Values estimated by a neural network (not first-principles results).

[ML-r²SCAN with hybrid band edges] dysprosium oxide/silicon (remark: a learned potential made the glass; this method failed a lab check; 4f levels left out): electron barrier = 1.46 eV
[ML-r²SCAN] Ba3SrGa3Al3O12Te(100) slab in P1, no. 1: surface energy = 0.97 J/m²